A fitted model's guesses for materials that may not exist

Crystal, Symmetry, Functional, Cohesive energy of the solid [eV/atom]
trigonal Ba2Si3, #164, ML-r2SCAN+rVV10, 4.25
Lu4PdSi3, Pmm2, ML-r2SCAN, 5.30
trigonal Mg3FePd3N7, #144, ML-r2SCAN, 4.13
orthorhombic Mg6CuAu, #38, ML-r2SCAN, 2.37
triclinic C15H10BrNO4Se, #2, ML-r2SCAN+rVV10, 5.15
trigonal Ag2ZnAl6, #164, ML-r2SCAN, 3.12
orthorhombic La3Ir2Ru9, #71, ML-r2SCAN, 6.03
rhombohedral Ti7Zr8SnC16, #166, ML-r2SCAN, 7.20